## Cu2NaO4 [P2221]
ML-DFT-HSE06 results
estimated VBM–CBM gap: 1.67 eV

## Pr1 Te2 Th1 [R3m]
ML-r2SCAN+rVV10 results
K_0: 70 GPa

## TiSi/SiGe(001) Schottky junction
ML-DFT-r2SCAN results
specific interfacial energy: 1.53 J/m^2

## Ba6 Ge1 O8 [Fm-3m]
ML-DFT-r2SCAN results
static dielectric constant: 25.6

## SiAsSe [P-1], (001) surface
ML-r2SCAN+rVV10 results
E_vac − E_VBM: 5.51 eV

## (211)-oriented C3 N10 Ra3 Ti8 Y3 surface [Pbam]
ML-DFT-r2SCAN results
WF: 2.48 eV

## Nb12 O40 Sr7 [P1]
ML-DFT-HSE06 results
estimated VBM–CBM gap: 3.54 eV

## melt-quenched amorphous lanthanum aluminum silicon oxide (Al/(La+Al+Si) = 0.4, Si/(La+Al+Si) = 0.19)
an ML model of a learned potential results
mass density: 4.41 g/cm^3

## Al3 Co1 O6 [R32], Co diffusion via vacancies, ion charge: 3, path: the easiest
ML-r2SCAN on a learned potential's paths results
migration barrier E_m: 2.69 eV

## Pd8Ag2As [P6322]
ML-DFT-r2SCAN results
ω_p: 3.67 eV

## La0.5Bi0.5LuO3/SrZr0.5Hf0.5O3 on SrTiO3(001)
an ML model of a dielectric-dependent hybrid+SOC results
remark: this method failed a lab check
ΔE_c (SrZr0.5Hf0.5O3 relative to La0.5Bi0.5LuO3): 0.88 eV

## LaPd3/AlGaAs2(001) Schottky junction
ML-DFT-r2SCAN results
specific interfacial energy: 0.11 J/m^2